Rough figures, taken from calculations and perturbed at random

{"compound": "HfO2", "space_group": "Pca21", "system": "nearest-neighbor pair of Zr in place of one Hf atom and substitutional Al on the Hf sublattice", "method": "approximate HSE06", "remark": "the host may rearrange around Al_Hf–Zr_Hf(+2)", "thermodynamic charge transition level (+2/+1) from the valence band [eV]": 0.14}